Estimated by a model fitted to DFT

| formula | symmetry | system | functional | remark | result |
|---|---|---|---|---|---|
| zinc-blende CdTe | F-43m | Ag on Cd's site next to Ba on Cd's site | estimated HSE06 | shallow levels aren't counted | thermodynamic charge transition level (0/-1) from the valence band 0.2 eV |
| wurtzite AlN | P63mc | Cr_i defect and Y occupying one Al site on neighbouring sites | ML-HSE06 | shallow levels aren't counted | distance of the 0/-1 level below the conduction band 0.39 eV |
| ZnO | - | Ni_Zn bound to a nearest-neighbour Zn vacancy in charge state 0, wurtzite | ML-HSE06 | - | diffusion barrier 1.37 eV |
| B3 AlAs | - | F-on-As substitution immediately neighbouring F occupying one As site | ML-HSE06 | shallow levels aren't counted | transition level above valence band (+4/+2) 0.16 eV |
| m-ZrO2 | - | Li at a site normally held by Zr paired with the Nb-on-Zr substitution at nearest-neighbour distance | ML-predicted HSE06 | shallow levels aren't counted | +1/0 thermodynamic level (from VBM) 0.92 eV |
| zinc-blende BAs | - | H_i defect paired with Be at an interstitial site at nearest-neighbour distance | ML-HSE06 | - | pair binding energy (Be_i(0) + H_i(0) → Be_i–H_i(0)) 0.7 eV |
| hexagonal GaN | - | Cd_Ga substitutional defect and a single Te atom replacing N side by side | surrogate HSE06 | - | binding energy (positive if they attract) (Cd_Ga(0) + Te_N(+2) → Cd_Ga–Te_N(+2)) 1.27 eV |
| CaF2 | Fm-3m | Ge_Ca-Zr_Ca complex | estimated HSE06 | shallow levels aren't counted | energy of the 0/-1 transition above the valence band top 7.48 eV |
| α-quartz SiO2 | - | F_O-C_i pair | ML-predicted HSE06 | shallow levels aren't counted | location of ε(+3/+2) above the valence band edge 0.97 eV |
| quartz-type GeO2 | - | Nb atom occupying a Ge site next to Ti at a Ge site | surrogate HSE06 | - | binding energy for Nb_Ge(+1) + Ti_Ge(0) → Nb_Ge–Ti_Ge(+1) 0.17 eV |
| HfZrO4 | Pc | complex of C in place of one Hf atom and substitutional S on the O sublattice, an ordered alloy | ML-predicted HSE06 | shallow levels aren't counted | position of the 0/-2 level above the VBM 4.52 eV |
| zinc-blende InP | - | complex of O replacing a P atom and an extra, interstitial Mn atom | surrogate HSE06 | - | charge-neutral pair binding energy 0.75 eV |
| zircon (ZrSiO4) | - | 1NN complex of one Be atom in place of a host Zr atom with substitutional F on the O site | ML-predicted HSE06 | - | defect-pair binding energy for Be_Zr(-2) + F_O(-1) → Be_Zr–F_O(-3) -0.16 eV |
| bixbyite Y2O3 | - | P interstitial with charge +5 | ML-predicted HSE06 | - | migration barrier 2.8 eV |
| rutile TiO2 | P42/mnm | P at an O site paired with a Mn atom at an interstitial site | ML-HSE06 | - | fixed-charge binding energy for P_O(+5) + Mn_i(+1) → P_O–Mn_i(+6) 0.32 eV |
| 2H-WS2 | - | Ge_W-V_W complex | ML-predicted HSE06 | - | binding energy of the -3 complex -0.19 eV |
| Si2N2O | Cmc21 | La substituting for Si immediately neighbouring substitutional C on the O site | ML-HSE06 | - | binding energy for C_O(+1) + La_Si(+1) + h⁺ → C_O–La_Si(+3) 2.87 eV |
| cuprite Cu2O | - | Cr interstitial, q = +3 | ML-predicted r2SCAN | - | activation energy for migration 0.65 eV |
| ZnSe | - | S_Se + V_Se complex carrying total charge +2, zinc-blende | ML-predicted r2SCAN | - | kinetic barrier to long-range diffusion 1.47 eV |
| silicon | - | Zn-on-Si substitution and Pd at a site normally held by Si side by side | estimated HSE06 | shallow levels aren't counted | position of the 0/-1 level above the VBM 0.93 eV |
| β-Ga2O3 | C2/m | interstitial Cu next to interstitial K | estimated HSE06 | - | binding energy in the neutral charge state 0.84 eV |
| crystalline InGaZnO4, with Ga and Zn ordered in rows | - | Fe substituting for In paired with a Mg atom occupying a Ga site | ML-estimated HSE06 | - | defect-pair binding energy for Fe_In(+1) + Mg_Ga(0) → Fe_In–Mg_Ga(+1) 0.41 eV |
| β-Si3N4 | P63/m | N vacancy next to a Si vacancy | ML-predicted HSE06 | shallow levels aren't counted | thermodynamic +1/0 level above the valence band 0.93 eV |
| 4H-SiC | - | interstitial Be paired with an O_i interstitial | estimated HSE06 | shallow levels aren't counted | transition level above valence band (+2/0) 1.67 eV |
| bixbyite Sc2O3 | - | nearest-neighbour pair of F substituting for O and a single Cu atom replacing Sc | estimated HSE06 | shallow levels aren't counted | (-1/-3) level measured from the valence band maximum 5.6 eV |
| polar orthorhombic HfO2 | Pca21 | complex of substitutional Lu on the Hf sublattice and an Y atom occupying a Hf site | ML-estimated HSE06 | shallow levels aren't counted | 0/-2 thermodynamic level (from VBM) 1.02 eV |
| MgO | Fm-3m | nearest-neighbor pair of a N_O substitution and Li substituting for Mg | surrogate HSE06 | - | binding energy (positive if they attract) (Fermi level at the valence band's top) 2.49 eV |
| bulk hexagonal BN | - | substitutional phosphorus on the boron sublattice next to an extra, interstitial hydrogen atom | ML-predicted HSE06 | - | binding energy with the Fermi level at mid-gap 3.71 eV |
| zinc-blende GaAs | F-43m | nearest-neighbor pair of a Ga vacancy and I replacing an As atom | ML-HSE06 | shallow levels aren't counted | energy of the +1/0 transition above the valence band top 0.05 eV |
| zinc-blende ZnS | - | N_S–V_S pair in charge state +3 | estimated r2SCAN | - | kinetic barrier to long-range diffusion 1.72 eV |
| rutile SnO2 | P42/mnm | extra, interstitial Cl atom next to a Sn_i interstitial | ML-HSE06 | shallow levels aren't counted | transition level above valence band (+3/+2) 2.41 eV |
| rhombohedral yttrium oxyfluoride | - | interstitial vanadium diffusion, q = +2 | estimated r2SCAN meta-GGA | - | migration barrier 2.06 eV |